Throughout this document, values are a machine-learned model's estimates of what the named functional would produce, not calculations or measurements. Some random noise has been added.

In ML-estimated hybrid DFT (HSE06), the binding energy (positive if they attract) (between neutral defects) associated with a N–P defect pair (N_Ge–P_Ge) in zinc-blende Si₀.₅Ge₀.₅ (F4̄3m, #216, modeled as an ordered alloy) is 0.87 eV.
ML-estimated hybrid DFT (HSE06) puts the binding energy (positive if they attract) (between neutral defects) for the scandium–molybdenum complex (Sc$_\text{i}$–Mo$_\text{i}$) in elemental silicon-I at 1.2 eV.
The total binding energy (neutral cluster relative to all its separate neutral parts, positive if bound) for the vacancy-centred Zn3BiV cluster in Ge, according to ML-estimated hybrid DFT (HSE06), is about 5.0 eV.
The binding energy of the complex for neutral defects (energy cost of separating the pair) obtained with ML-estimated hybrid DFT (HSE06) for the Ge–Ag complex (GeSi–AgSi) in Si is -0.3 eV.
Q: What is the ML-estimated hybrid DFT (HSE06) E_bind (positive means attraction) for neutral pair from neutral constituents for the In_Ge–Crᵢ pair in zinc-blende SiGe (ordered alloy)? A: about 1.5 eV.
Q: What is the ML-estimated hybrid DFT (HSE06) binding energy (positive if they attract) (between neutral defects) for the chromium-lithium pair (Cr_Ge–Li_Ge) in germanium (Ge)? A: 0.78 eV.
Note on Si-I containing one Cu atom in an interstitial position attached to the vacancy-centred Te2V cluster: capture energy (drop in energy on adding one neutral interstitial to the neutral cluster) with ML-estimated hybrid DFT (HSE06) is 2.9 eV.
Our ML-estimated hybrid DFT (HSE06) estimate of the total association energy (energy released when the vacancy and all dopants come together, all species neutral) for a vacancy decorated with four Mg on adjacent substitutional sites in diamond-cubic germanium is 3.60 eV.
Q: What is the ML-estimated hybrid DFT (HSE06) E_bind (positive means attraction) for neutral defects for the (Nb_Ge–Nᵢ) defect complex in zinc blende Si₀.₅Ge₀.₅ (an ordered alloy)? A: 2.9 eV.
Note that the ML-estimated hybrid DFT (HSE06) complex binding energy (energy cost of separating the pair) for neutral defects for Li on Ge's site next to vanadium on Ge's site in diamond-cubic Ge (Fd-3m) is about 2.0 eV.
The ML-estimated hybrid DFT (HSE06) functional places the binding energy Eb (neutral pair from neutral constituents, energy released on pairing) for a nitrogen–nickel defect pair (N_i–Ni_i) in α-Ge at about 1.68 eV.
The ML-estimated hybrid DFT (HSE06) result for the binding energy (positive if they attract) (between neutral defects) of an interstitial manganese atom neighboring an interstitial sulfur atom in α-Ge is about 1.8 eV.
Note on F on Ge's site next to Pd on Ge's site in diamond-cubic Ge (Fd-3m): binding energy E<sub>b</sub> (neutral defects, isolated defects minus complex) with ML-estimated hybrid DFT (HSE06) is 1.5 eV.
According to ML-estimated hybrid DFT (HSE06), the binding energy (positive if they attract) (between neutral defects) for substitutional gold on the silicon site next to substitutional scandium on the silicon site in zinc-blende Si0.5Ge0.5 (ordered alloy phase) equals 0.7 eV.
In this work, the sequential binding energy (energy with which the preformed neutral cluster holds one further neutral interstitial) for a vacancy with four Si on neighbouring lattice sites in α-Ge after capturing interstitial Pd at the ML-estimated hybrid DFT (HSE06) level is 3.9 eV.
